At the ML-r²SCAN level, crystalline ScZn on amorphous ZrO2 (remark: a learned potential made the glass; this method failed a lab check) shows a gate electrode EWF of 3.56 eV.

At the ML-r²SCAN level, the largely disordered PtTa/a-Al$_2$O$_3$ interface (remark: a learned potential made the glass; this method failed a lab check) shows a gate electrode EWF of 4.33 eV.

At the ML-r²SCAN level, the AlLa/a-Al$_2$O$_3$ interface (remark: a learned potential made the glass; this method failed a lab check) shows a gate electrode EWF of 3.37 eV.

According to ML-r²SCAN, the crystalline HfMo/a-ZrO$_2$ interface, with 4.5 O/nm² at the interface (remark: a learned potential made the glass; this method failed a lab check) has a gate electrode EWF of 3.62 eV.